Approximate values: calculated results with some random noise added.

In approximate DFT-HSE06, the ε(5+/4+) − E$_{v}$ associated with a nearest-neighbor Al$_{Ga}$–N$_{O}$ pair in IGZO (InGaZnO$_{4}$) (P2/m, an ordered alloy) (remark: Al_Ga–N_O(+5) may not be converged; Al_Ga–N_O(+4) has rearranged away from the named sites; Al_Ga–N_O(+4) may not be converged) is about 0.36 eV.
Our approximate r2SCAN+rVV10 with HSE06 band edges estimate of the conduction band offset E$_{c}$(MoS$_{2}$) − E$_{c}$(MoSi$_{2}$N$_{4}$) for the MoS$_{2}$/MoSi$_{2}$N$_{4}$ vdW heterojunction is -0.3 eV.
In the approximate DFT-HSE06 description of Ta$_{i}$ migration in disilicon dinitride oxide (Si$_{2}$N$_{2}$O) (Cmc2$_{1}$, orthorhombic, charge state +2, unpaired electrons: 3), the [0 0 1] migration barrier is about 1.2 eV.
System: Ga substituting for Ge or Si at the Si/Si$_{0.75}$Ge$_{0.25}$(001) interface (1.66×10¹⁴ per cm²) (remark: the alloy is an ordered stand-in); functional: approximate DFT-r2SCAN; ΔE vs. main interface site (Si site, Si$_{0.75}$Ge$_{0.25}$ atomic layer 1): about -0.04 eV.
The predicted ΔE$_{m}$ for 3D migration for Cu migration by the interstitial mechanism in ZrO2 (P21/c, monoclinic, charge +2, unpaired electrons: 1), using approximate DFT-HSE06, is 3.1 eV.
Here the highest transition state energy for dopant hopping for Mo-vacancy-assisted migration of Mo-site Ge in molybdenum (Mo) is given by approximate DFT-r2SCAN as about 0.17 eV.
In the case of a nearest-neighbor Te$_{Sb}$–Zn$_{Ga}$ pair in gallium antimonide (GaSb), the pair binding energy (energy released on pairing) for neutral pair from neutral constituents from approximate DFT-HSE06 is about 1.11 eV.
Estimated E$_{seg}$ per defect for a Σ5(310) grain boundary in Rh with B in hole 1 (approximate LDA (VASP, on a learned potential's structure, mesh ang: 32)): -1.74 eV.
